* trigonal TeMgAuP2 (space group P3m1, no. 156): ML-DFT-r2SCAN Ranganathan–Ostoja-Starzewski anisotropy index 1.8
* La2Ti3O9 (space group Pnma): ML-DFT-r2SCAN Ranganathan–Ostoja-Starzewski anisotropy index 0.16
* tetragonal Ge2BiCoO6 (space group I4/mmm, no. 139): ML-r2SCAN+U Ranganathan–Ostoja-Starzewski anisotropy index 1.9
* tetragonal BaMg2IrP (space group P4/mmm, no. 123): ML-DFT-r2SCAN Ranganathan–Ostoja-Starzewski anisotropy index 4
* cubic Y14Sc7Al21Sb3Au5 (space group Fm-3m, no. 225): ML-DFT-r2SCAN Ranganathan–Ostoja-Starzewski anisotropy index 0.09
* rhombohedral Mg16GaAl12 (space group R3m, no. 160): ML-DFT-r2SCAN Ranganathan–Ostoja-Starzewski anisotropy index 0.12
* tetragonal Au2AgZn (space group P4/mmm, no. 123): ML-DFT-r2SCAN Ranganathan–Ostoja-Starzewski anisotropy index 3
* hexagonal V4ZnCrRh14 (space group P-6m2, no. 187): ML-DFT-r2SCAN Ranganathan–Ostoja-Starzewski anisotropy index 0.19